Ge₃In₅ (P-1, No. 2)
functional: ML-DFT (r2SCAN)
remark: without LO-TO splitting
top zone-centre optical mode: 191 cm-1

F₆LiNiTl (P-31c, No. 163)
functional: ML-r²SCAN+U
remark: without LO-TO splitting
top zone-centre optical mode: 524 cm-1

La3NbO (Pm-3m)
functional: ML-r²SCAN+rVV10
remark: without LO-TO splitting
top zone-centre optical mode: 263 cm-1

RhSbSe (P2₁3, No. 198)
functional: ML-DFT (r2SCAN)
remark: without LO-TO splitting
top zone-centre optical mode: 243 cm-1

Ac₄Cu₃O₁₂W (R-3c, No. 167)
functional: ML-r²SCAN+U
remark: without LO-TO splitting
top zone-centre optical mode: 764 cm-1

Ca₃H₃Nb₄O₁₆V₃ (P3, No. 143)
functional: ML-r²SCAN+U
remark: without LO-TO splitting
top zone-centre optical mode: 2255 cm-1

BiRhSe (P213)
functional: ML-r²SCAN+rVV10
remark: without LO-TO splitting
top zone-centre optical mode: 217 cm-1

As₄GeMg₂Sn (I-4, No. 82)
functional: ML-r²SCAN+rVV10
remark: without LO-TO splitting
top zone-centre optical mode: 302 cm-1

Ca₈PoS₇ (R-3m, No. 166)
functional: ML-DFT (r2SCAN)
remark: without LO-TO splitting
top zone-centre optical mode: 314 cm-1

Cu₂Ni₂Si₃ (I-43d, No. 220)
functional: ML-DFT (r2SCAN)
remark: without LO-TO splitting
top zone-centre optical mode: 411 cm-1

Ba₃O₅Sc₂Te (P4/mmm, No. 123)
functional: ML-DFT (r2SCAN)
remark: without LO-TO splitting
top zone-centre optical mode: 713 cm-1

Ca2VWO6 (C2/m)
functional: ML-r²SCAN+U
remark: without LO-TO splitting
top zone-centre optical mode: 769 cm-1

Li2VO2F (Cmcm)
functional: ML-r²SCAN+U
remark: without LO-TO splitting
top zone-centre optical mode: 686 cm-1

Rb₂SiO₃ (rubidium metasilicate) (Pc, No. 7)
functional: ML-DFT (r2SCAN)
remark: without LO-TO splitting
top zone-centre optical mode: 1030 cm-1

SiSnGeO6 (P-31c)
functional: ML-DFT (r2SCAN)
remark: without LO-TO splitting
top zone-centre optical mode: 835 cm-1

Ca₄HfIr₃O₂₀Si₄ (P-1, No. 2)
functional: ML-PBE0
remark: without LO-TO splitting
top zone-centre optical mode: 1024 cm-1